Estimated by a model fitted to DFT

estimated r²SCAN+rVV10 run on Ni3P(101) on top of cubic C(111) (remark: this method failed a lab check: work of separation) finished: work of separation = 4.83 J/m²
estimated r²SCAN+rVV10 run on Zr3Si(100) on top of Ba4Sb2O(001) (remark: this method failed a lab check: work of separation) finished: work of separation = 1.46 J/m²
estimated r²SCAN+rVV10 run on GdSb(100) on top of TiO2(100) [P4_2/mnm] (remark: this method failed a lab check: work of separation) finished: work of separation = 1.32 J/m²
estimated r²SCAN+rVV10 run on Pm-3m YbPd(111) on Im-3m Cr(111) finished: work of separation = 2.82 J/m²
estimated r²SCAN+rVV10 run on ZrSiSe(001) on top of SrGd2O4(001) (remark: this method failed a lab check: work of separation) finished: work of separation = 0.47 J/m²
estimated r²SCAN+rVV10 run on TmMg(100) on top of B6O(01-12) (remark: this method failed a lab check: work of separation) finished: work of separation = 3.93 J/m²
estimated r²SCAN+rVV10 run on Cu2SnTe3(010) on top of Si(110) (remark: this method failed a lab check: work of separation) finished: work of separation = 1.29 J/m²
estimated r²SCAN+rVV10 run on Nb3S4(11-20) on top of TiTe2(0001) finished: work of separation = 0.33 J/m²
estimated r²SCAN+rVV10 run on NbSe2(0001) on top of B6P(01-12) (remark: this method failed a lab check: work of separation) finished: work of separation = 1.4 J/m²
estimated r²SCAN+rVV10 run on Cmcm ScGe2(010) on Fm-3m ZrB12(111) finished: work of separation = 3.74 J/m²
estimated r²SCAN+rVV10 run on CuInSe2(110) on top of RbAu(110) finished: work of separation = 0.7 J/m²
estimated r²SCAN+rVV10 run on CdO(100) on top of BaMg2Bi2(10-11) finished: work of separation = 0.92 J/m²
estimated r²SCAN+rVV10 run on K2PtS2(011) on top of Bi2O2Te(101) finished: work of separation = 0.47 J/m²
estimated r²SCAN+rVV10 run on P63/m Nb3S4(10-10) on Pm-3m ScPt(110) finished: work of separation = 2.03 J/m²
estimated r²SCAN+rVV10 run on Immm RbO(001) on I-42d CuGaS2(110) finished: work of separation = 0.31 J/m²
estimated r²SCAN+rVV10 run on I41md NbAs(001) on Fm-3m Pd(110) finished: work of separation = 4.53 J/m²
estimated r²SCAN+rVV10 run on P63/mmc Mg(0001) on P6222 NbSi2(0001) finished: work of separation = 2.04 J/m²
estimated r²SCAN+rVV10 run on Ti2O(10-10) on top of ScSb(100) finished: work of separation = 2.76 J/m²
estimated r²SCAN+rVV10 run on cubic ZnS(110) on top of LaSF(001) finished: work of separation = 0.34 J/m²
estimated r²SCAN+rVV10 run on CdAs2(100) on top of La2O2Te(101) finished: work of separation = 0.61 J/m²
estimated r²SCAN+rVV10 run on C-terminated antiperovskite-structured Ti3AlC(001) covered by Pt3Sn(111) (remark: this method has passed no lab check, and failed one on pairs that react) finished: work of separation = 3.52 J/m²
estimated r²SCAN+rVV10 run on TaN-terminated TaN(10−11) (tungsten carbide type) covered by Na(110) (remark: this method has passed no lab check, and failed one on pairs that react) finished: work of separation = 1.25 J/m²
estimated r²SCAN+rVV10 run on Ta2Ni(110) on top of PbSe(111) (remark: this method failed a lab check: work of separation) finished: work of separation = 2.98 J/m²
estimated r²SCAN+rVV10 run on HfIr3(111) on top of Ca(100) finished: work of separation = 2.62 J/m²